Estimates, from a fitted model

# ML-estimated energy of formation [eV/atom]; ML-estimated total thermal conductivity [W/(cm K)]; ML-estimated bulk modulus [GPa]
P$_3$Pr$_5$ -1.33 0.070 70
Pt$_{0.25}$Ru$_{0.75}$ -0.02 0.73 300
V0.92Si0.08C0.876 -0.55 0.24 266
CsSi2 -0.15 0.015 20.2
CuSb$_2$ -0.03 0.26 71
BMg -0.17 0.9 94
nickel dihydride 0.01 0.40 144
I$_6$Ni$_4$O -0.42 0.016 21.2
LiSSb -0.76 0.030 33.4
Sr12Ni17S29 -1.21 0.020 56
Rb17Sn4 -0.20 0.0059 8.1
YGa$_{1.7}$Co$_{0.3}$ -0.67 0.12 86
LiBaPO4 -3.07 0.021 67
Ce$_{0.88}$Zr$_{0.12}$O$_2$ -3.79 0.071 200
LaCo2VMnO8 -2.30 0.022 107
Ag$_2$NbSi -0.14 0.21 140
Ca$_{0.61}$Y$_{0.39}$F$_{2.26}$ -4.33 0.035 87
I$_6$K$_2$Nb -1.08 0.0048 12.1
TaTi (Fm-3m) -0.02 0.17 139
Ag$_2$NiS$_{13}$Se$_7$ -0.05 0.011 15.4
K$_{0.4}$Cs$_{0.6}$Cl -2.28 0.011 17.1
SrMg$_{1.03}$Ga$_{0.97}$ -0.32 0.15 34.6
Ba$_2$O$_4$Pd -2.07 0.019 95
Ba6SiO10C3 -2.63 0.014 61
Dy$_2$S$_4$Zn -1.96 0.026 71
AgCuSe2 -0.15 0.026 47.9
Ga$_4$O$_8$Si (Pmc2$_1$) -2.46 0.057 163
CoS$_4$Sb$_2$ -0.36 0.014 32.1
V$_{0.8}$Nb$_{0.2}$S$_{1.043}$ -1.13 0.044 123
CaH$_2$O$_5$Te -1.76 0.027 72
Ge$_{0.99}$Sn$_{0.01}$Se -0.28 0.016 35.8
RbIF2 -1.95 0.010 17.5